Output of a DFT surrogate for real and hypothetical materials (not simulated directly).

At the ML-HSE level, an As_{S} center in barium trisulfide in P-421m, tetragonal (remark: further charges may be stable) shows a (0/−1) acceptor level below the conduction band of 1.25 eV.
According to ML-HSE, Ge vacancy in CaMgGe2O6 in C2/c (remark: further charges may be stable) has a (0/−1) acceptor level below the conduction band of 2.56 eV.
At the ML-r2SCAN with HSE06 band edges level, a Sb_{Sn} center in zirconium nickel stannide in F-43m, cubic (remark: further charges may be stable) shows a (0/−1) acceptor level below the conduction band of 0.01 eV.
At the ML-DD-RSH-CAM level, a N_{O} center in Cu2ZrO2S in C2/m, monoclinic (remark: further charges may be stable) shows a (0/−1) acceptor level below the conduction band of 2.29 eV.
According to ML-r2SCAN with HSE06 band edges, a P_{Cr} center in RbLaCr2O8 in C2/m, monoclinic (remark: further charges may be stable) has a (0/−1) acceptor level below the conduction band of 2.51 eV.
According to ML-DD-RSH-CAM, Li on Mg's site in Mg12Sb4AsPN2 in P4/mmm (remark: further charges may be stable) has a (0/−1) acceptor level below the conduction band of 1.22 eV.
According to ML-HSE, an Al_{Sn} center in LaHgSn2Sb4 in I-4, tetragonal (remark: further charges may be stable) has a (0/−1) acceptor level below the conduction band of 0.39 eV.
According to ML-HSE, a Si_{Sb} center in half-Heusler HoPtSb (remark: further charges may be stable; 4f levels left out) has a (0/−1) acceptor level below the conduction band of 0.70 eV.
According to ML-r2SCAN with HSE06 band edges, a Sc_{Sr} center in SrCaSn in Pnma, orthorhombic (remark: further charges may be stable) has a (0/−1) acceptor level below the conduction band of 0.01 eV.
According to ML-r2SCAN with HSE06 band edges, a Cu_{Mg} center in Cu2MgSiS4 in I-42m, tetragonal (remark: further charges may be stable) has a (0/−1) acceptor level below the conduction band of 2.41 eV.
According to ML-r2SCAN+rVV10 with HSE06 band edges, a Cl_{S} center in Ag2HgGeTe2S2 in C2, monoclinic (remark: further charges may be stable) has a (0/−1) acceptor level below the conduction band of 0.05 eV.
According to ML-DD-RSH-CAM, a Co_{Ga} center in Hg2GaAlO4 in P-3m1, trigonal (remark: further charges may be stable) has a (0/−1) acceptor level below the conduction band of 0.77 eV.
According to ML-HSE, a Mg_{Ga} center in Cu2Ga2Te3S in C2, monoclinic (remark: further charges may be stable) has a (0/−1) acceptor level below the conduction band of 1.44 eV.
At the ML-HSE level, Cl on Se's site in GeSe3 in P21/m (remark: further charges may be stable) shows a (0/−1) acceptor level below the conduction band of 0.31 eV.
According to ML-HSE, Zr on Y's site in Y2O2S in P-3m1 (remark: further charges may be stable) has a (0/−1) acceptor level below the conduction band of 0.20 eV.
At the ML-r2SCAN+rVV10 with HSE06 band edges level, Zn on Se's site in Ag2CdGeTeSe3 in Cm (remark: further charges may be stable) shows a (0/−1) acceptor level below the conduction band of 0.01 eV.
At the ML-r2SCAN with HSE06 band edges level, N on Se's site in CdZn4Se5 in I-4m2 (remark: further charges may be stable) shows a (0/−1) acceptor level below the conduction band of 2.03 eV.
At the ML-r2SCAN with HSE06 band edges level, Pt on P's site in CoP3 in Im-3 (remark: further charges may be stable) shows a (0/−1) acceptor level below the conduction band of 0.32 eV.
According to ML-HSE, K on Ba's site in BaI2 in P42/mnm (remark: further charges may be stable) has a (0/−1) acceptor level below the conduction band of 3.66 eV.
At the ML-r2SCAN with HSE06 band edges level, Se vacancy in Hg2Zn3Se5 in P21 (remark: further charges may be stable) shows a (0/−1) acceptor level below the conduction band of 0.01 eV.
At the ML-HSE level, a Ni_{Lu} center in Lu2GeSe4 in C2/m, monoclinic (remark: further charges may be stable) shows a (0/−1) acceptor level below the conduction band of 1.47 eV.
According to ML-r2SCAN with HSE06 band edges, a Vac_{N} center in CaN in C2/m, monoclinic (remark: further charges may be stable) has a (0/−1) acceptor level below the conduction band of 0.03 eV.
At the ML-r2SCAN with HSE06 band edges level, a Vac_{Sn} center in ordered Sn0.25Si0.75 in P1, triclinic (remark: further charges may be stable) shows a (0/−1) acceptor level below the conduction band of 0.33 eV.
At the ML-HSE level, a N_{S} center in CdGaSbS in R3m, rhombohedral (remark: further charges may be stable) shows a (0/−1) acceptor level below the conduction band of 0.93 eV.
At the ML-r2SCAN with HSE06 band edges level, an O_{As} center in FeSi4As4 in P1, triclinic (remark: further charges may be stable) shows a (0/−1) acceptor level below the conduction band of 0.37 eV.
According to ML-r2SCAN with HSE06 band edges, a Vac_{Co} center in Co2ZnSiSe3S in Cm, monoclinic (remark: further charges may be stable) has a (0/−1) acceptor level below the conduction band of 1.25 eV.
According to ML-HSE, N on Se's site in KCu2NbSe4 in Ama2 (remark: further charges may be stable) has a (0/−1) acceptor level below the conduction band of 1.56 eV.
At the ML-r2SCAN+rVV10 with HSE06 band edges level, Na vacancy in Na2ZnGeTe4 in I-4 (remark: further charges may be stable) shows a (0/−1) acceptor level below the conduction band of 1.52 eV.
At the ML-r2SCAN with HSE06 band edges level, a N_{O} center in disilicon dinitride oxide in Cmc21, orthorhombic (remark: further charges may be stable) shows a (0/−1) acceptor level below the conduction band of 4.47 eV.
According to ML-r2SCAN+rVV10 with HSE06 band edges, a Ge_{As} center in As2SeS2 in P21/c, monoclinic (remark: further charges may be stable) has a (0/−1) acceptor level below the conduction band of 1.04 eV.
At the ML-DD-RSH-CAM level, a Vac_{Te} center in ordered ZnTe0.25S0.75 in P-43m, cubic (remark: further charges may be stable) shows a (0/−1) acceptor level below the conduction band of 0.52 eV.
At the ML-r2SCAN+rVV10 with HSE06 band edges level, a N_{Se} center in CsLiPbSe2 in C2/m, monoclinic (remark: further charges may be stable) shows a (0/−1) acceptor level below the conduction band of 1.34 eV.